Values estimated by a neural network for known or invented materials

With ML-r2SCAN+rVV10, we obtain for Sn₂BaS₄ (Pnma) an average sound speed v_avg of 1.88 km/s. Calculations on ScMgPtO6 (P42nm) with ML-DFT (r2SCAN) yield an average sound speed v_avg of 3.79 km/s. Calculations on Zn₂Ni₄Sc₃ (C2/m) with ML-DFT (r2SCAN) yield an average sound speed v_avg of 2.78 km/s. Calculations on BaFeInO4 (Cmcm) with ML-r2SCAN+U yield an average sound speed v_avg of 2.50 km/s. Calculations on La12NiGe2Rh (P6/mmm) with ML-DFT (r2SCAN) yield an average sound speed v_avg of 1.67 km/s. Calculations on Eu2Pu3Al5Ga (P-4m2) with ML-DFT (r2SCAN) yield an average sound speed v_avg of 2.39 km/s. With ML-DFT (r2SCAN), we obtain for ScHo₂Ge₂ (P4/mbm) an average sound speed v_avg of 3.13 km/s. Calculations on Ru₄MoCu (F4̄3m) with ML-DFT (r2SCAN) yield an average sound speed v_avg of 3.41 km/s. Calculations on Hf₅As₄ (I4/m) with ML-DFT (r2SCAN) yield an average sound speed v_avg of 2.46 km/s. With ML-r2SCAN+rVV10, we obtain for Sc₁₂CsTe₁₅ (P6̄2m) an average sound speed v_avg of 2.21 km/s. With ML-DFT (r2SCAN), we obtain for MnNi5Sn3PdRh2 (Cmmm) an average sound speed v_avg of 2.97 km/s. Calculations on ZnCr₂Cu₂B₃W₄ (R3̄m) with ML-DFT (r2SCAN) yield an average sound speed v_avg of 3.56 km/s. With ML-DFT (r2SCAN), we obtain for Sn₄PtAu₂ (R3̄m) an average sound speed v_avg of 1.71 km/s. With ML-DFT (r2SCAN), we obtain for Sr6La2Sn4Pt3Au9 (P31m) an average sound speed v_avg of 1.72 km/s. With ML-DFT (r2SCAN), we obtain for Ca2PdGe2 (C2/m) an average sound speed v_avg of 3.06 km/s. With ML-DFT (r2SCAN), we obtain for GaPtAl (P6₃/mmc) an average sound speed v_avg of 2.14 km/s. With ML-DFT (r2SCAN), we obtain for HfZnMgIn (F-43m) an average sound speed v_avg of 2.68 km/s. With ML-r2SCAN+rVV10, we obtain for HgMg2Te2S (Cmc21) an average sound speed v_avg of 1.93 km/s. Calculations on Sn₆V₆Tm (P6/mmm) with ML-DFT (r2SCAN) yield an average sound speed v_avg of 3.60 km/s. With ML-DFT (r2SCAN), we obtain for Rh₆WNb (P6̄m2) an average sound speed v_avg of 3.74 km/s. Calculations on Co₂Ni₇Zr (I4/mmm) with ML-DFT (r2SCAN) yield an average sound speed v_avg of 3.52 km/s. With ML-r2SCAN+rVV10, we obtain for Hf₃ScCsN₅ (R3m) an average sound speed v_avg of 3.65 km/s. Calculations on Ga₂BaO₄ (Fd3̄m) with ML-DFT (r2SCAN) yield an average sound speed v_avg of 2.36 km/s. Calculations on Sr₆P₂O (P2₁/c) with ML-DFT (r2SCAN) yield an average sound speed v_avg of 2.62 km/s. Calculations on K2Na2MgGaSb3 (Cmce) with ML-r2SCAN+rVV10 yield an average sound speed v_avg of 2.30 km/s. With ML-r2SCAN+rVV10, we obtain for MnYBaTe₄ (P2₁/m) an average sound speed v_avg of 1.81 km/s. With ML-DFT (r2SCAN), we obtain for Mg₅CrP (P4/mmm) an average sound speed v_avg of 4.11 km/s. Calculations on SnIn₂PTe₄ (Pmmm) with ML-r2SCAN+rVV10 yield an average sound speed v_avg of 2.16 km/s. With ML-DFT (r2SCAN), we obtain for Zr2FePtSn2 (I-42d) an average sound speed v_avg of 3.03 km/s. Calculations on Ga₆Cd₄Mg₂O₁₅ (Pbam) with ML-DFT (r2SCAN) yield an average sound speed v_avg of 3.60 km/s. Calculations on K6Y4Te7S11 (Pm) with ML-r2SCAN+rVV10 yield an average sound speed v_avg of 2.33 km/s. With ML-DFT (r2SCAN), we obtain for Sc4BCNO (R-3m) an average sound speed v_avg of 6.04 km/s.